Estimates for ideal, clean interfaces

estimated r²SCAN+rVV10 gives Pm-3m SrHg(110) on Fd-3m Si(110) (remark: this method failed a lab check: work of separation) a work of separation of 2.15 J/m².
estimated r²SCAN+rVV10 predicts that NiAl(110) in contact with NbO(110) (niobium monoxide type) (remark: this method has passed no lab check, and failed one on pairs that react) has a work of separation of 2.75 J/m².
estimated r²SCAN+rVV10 predicts that Ce(001) in contact with Zr-terminated Zr2SnC(0001) (211 MAX type) (remark: this method has passed no lab check, and failed one on pairs that react) has a work of separation of 2.62 J/m².
estimated r²SCAN+rVV10 predicts that a TiAl(001)/CoB(210) junction has a work of separation of 5.16 J/m².
estimated r²SCAN+rVV10 predicts that a Cu3NbSe4(110)/NaBr(110) junction has a work of separation of 0.54 J/m².
estimated r²SCAN+rVV10 predicts that Fd-3m Pd13Te3(111) on P6/mmm TiB2(0001) has a work of separation of 4.77 J/m².
estimated r²SCAN+rVV10 predicts that an YIr2(111)/LaMg2(111) junction has a work of separation of 3.29 J/m².
estimated r²SCAN+rVV10 gives a Ni3Sn4(001)/SmRh(110) junction a work of separation of 2.41 J/m².
estimated r²SCAN+rVV10 predicts that a LaOCl(001)/PdP2O6(010) junction has a work of separation of 0.31 J/m².
estimated r²SCAN+rVV10 gives a TiAl(101)/TaIrTe4(001) junction a work of separation of 1.09 J/m².
estimated r²SCAN+rVV10 gives a Cs2HgO2(110)/SmSI(0001) junction a work of separation of 0.29 J/m².
estimated r²SCAN+rVV10 predicts that a ScPt(110)/K2PtS2(001) junction (remark: this method failed a lab check: work of separation) has a work of separation of 0.36 J/m².
estimated r²SCAN+rVV10 predicts that a ScSi(010)/ThTe(110) junction has a work of separation of 1.95 J/m².
estimated r²SCAN+rVV10 gives a SrHg(110)/Er(0001) junction a work of separation of 1.69 J/m².
estimated r²SCAN+rVV10 predicts that a Ho(10-10)/tetragonal PbTiO3(100) junction (remark: this method failed a lab check: work of separation) has a work of separation of 2.83 J/m².
estimated r²SCAN+rVV10 gives Sn(100) in contact with LaB6(111) (calcium hexaboride type) (remark: this method has passed no lab check, and failed one on pairs that react) a work of separation of 0.93 J/m².